ML estimates (not simulated directly)

Calculations on a (30-2)-oriented surface of Tl2ZrO3 (P2_1/m) with ML-r2SCAN meta-GGA yield a valence band maximum below the vacuum level of 4.9 eV.

With ML-HSE06 hybrid DFT, we obtain for SrY2PdO5 (P4/mbm) an estimated energy gap of 4.1 eV.

With ML-r2SCAN meta-GGA, we obtain for Ba3Ca2Ag3 (Cmcm) an unscreened plasma frequency of 2.0 eV.

With ML-r²SCAN+rVV10, we obtain for a (100)-oriented surface of PdC4N2H6Br2 (P2_1/c) a valence band maximum below the vacuum level of 6.1 eV.

Calculations on P diffusion via vacancies in ordered InAs0.6P0.4 (Imm2) (ion charge: 2, path: the easiest) with ML-HSE06 on a learned potential's paths yield a migration barrier of 1.8 eV.

Calculations on amorphous As25Al6Te69 with ML-r²SCAN+D3 (remark: a learned potential made the glass) yield a formation energy per atom of 0.1 eV per atom.

With ML-r²SCAN+rVV10, we obtain for the KBr(100) (Fm-3m)/CaCd2As2(0001) (P-3m1) interface (remark: this method failed a lab check) a work of separation of 0.4 J/m^2.

With ML-r2SCAN meta-GGA, we obtain for the (20-1) surface of Sn3SbAs (C2/c) a meta-GGA (r2SCAN) adsorption energy for *N of 1.1 eV.